These calculated values have been blurred a little, so none is exact.

If approximate r²SCAN is used for N-doped Ru at 400 K, the resulting GB segregation free energy is -1.25 eV.
The approximate r²SCAN functional places the GB segregation free energy for Mg-doped Ir at 850 K at about -0.41 eV.
With approximate r²SCAN, the GB segregation free energy for Ti-doped Au at 750 K is -0.32 eV.
Approximate r²SCAN GB segregation free energy for In-doped Ag at 750 K: 0.0 eV.
For reference, the approximate r²SCAN GB segregation free energy for O-doped Ru at 400 K is about -1.2 eV.
The approximate r²SCAN result for the GB segregation free energy of I-doped W at 700 K is -2.29 eV.
As for Cd in Rh at 700 K, the GB segregation free energy with approximate r²SCAN comes out at about -0.30 eV.
Q: What is the approximate r²SCAN GB segregation free energy for Y in Al at 600 K? A: about -0.83 eV.
In this work, the GB segregation free energy for Cr in Ag at 500 K at the approximate r²SCAN level is -0.1 eV.
Estimated GB segregation free energy for Ir-doped Pt at 450 K (approximate r²SCAN): 0.03 eV.
